Machine-learning estimates, not calculations

According to ML-estimated HSE06 hybrid DFT, C on O's site next to interstitial vanadium (V, which isn't a vacancy) in HfO2 [Pca21] has a binding energy (positive if they attract) (C_O(+4) + vanadium_i(+3) → C_O–vanadium_i(+7)) of -1.19 eV.

At the ML-estimated HSE06 level, Mg in place of one Hf atom beside a B atom occupying a Zr site in HfZrO4 [Pc] (an ordered alloy) shows a binding energy with pair and constituents neutral of 1.58 eV.

At the ML-estimated HSE06 level, substitutional Ba on the Al site and substitutional Ag on the Al site on neighbouring sites in θ-Al2O3 shows an association energy for Ag_Al(-2) + Ba_Al(-1) → Ag_Al–Ba_Al(-3) of -0.52 eV.

At the surrogate HSE06 level, a Re_Ga substitution next to substitutional Sb on the Ga sublattice in wurtzite GaN [P63mc] (remark: shallow levels aren't counted) shows a ε(+2/+1) − E_V of 2.18 eV.

According to ML-r2SCAN, diffusing N interstitials in the +1 charge state in SiC (4H) has a migration barrier of 2.46 eV.

According to estimated r2SCAN, diffusing Mn interstitials [+4] in ZrO2 [P21/c] (monoclinic) has a long-range migration barrier of 2.44 eV.

According to surrogate HSE06, the N_O-Na_i complex in bixbyite In2O3 [Ia-3] has a binding energy (positive if they attract) (N_O(+3) + Na_i(+1) → N_O–Na_i(+4)) of -1 eV.

According to ML-predicted HSE06, Si replacing an Al atom paired with a K interstitial in wurtzite AlN [P63mc] has an energy gain upon Si_Al(+1) + K_i(+1) → Si_Al–K_i(+2) of -0.5 eV.